Machine-learning estimates, not calculations

When a single C atom replacing Ge paired with the Cu interstitial at nearest-neighbour distance in zinc-blende SiGe (an ordered alloy) is calculated with ML-predicted HSE06 (remark: shallow levels aren't counted), the 0/-1 level, VBM-referenced is 0.81 eV.
When C on O's site next to Mo on Ga's site in β-Ga2O3 is calculated with ML-HSE06 (remark: shallow levels aren't counted), the transition level for +1/0 relative to the VBM is 2.9 eV.
When the In_Zr-Zn_Zr complex in monoclinic ZrO2 is calculated with ML-estimated HSE06 (remark: shallow levels aren't counted), the thermodynamic charge transition level (+2/+1) from the valence band is 0.18 eV.
We ran ML-HSE06 on the Se_O-W_Hf pair in monoclinic HfO2 (remark: shallow levels aren't counted) and found that its energy of the +4/+2 transition above the valence band top is 1.24 eV.
When a Be interstitial beside Ti at a Ga site in wurtzite GaN is calculated with estimated HSE06 (remark: shallow levels aren't counted), the ε(+3/+2) above the valence band maximum is 1.65 eV.
We ran ML-predicted HSE06 on I at a site normally held by O directly beside Ge at a site normally held by Al in α-Al2O3 in R-3c (remark: shallow levels aren't counted) and found that its ε(+2/0) − E_V is 4.92 eV.
We ran estimated HSE06 on the nearest-neighbour configuration of a single Na atom replacing Si and an interstitial F atom in α-quartz SiO2 (remark: shallow levels aren't counted) and found that its transition level above valence band (+1/0) is 1.27 eV.
When substitutional Ge on the Si sublattice beside a Ga_O substitution in Si2N2O in Cmc21 is calculated with surrogate HSE06 (remark: shallow levels aren't counted), the +2/+1 charge-state transition energy above the VBM is 1.13 eV.
We ran ML-HSE06 on the N_i defect directly beside substitutional Ga on the O site in anatase TiO2 (remark: shallow levels aren't counted) and found that its transition level above valence band (0/-1) is 3.11 eV.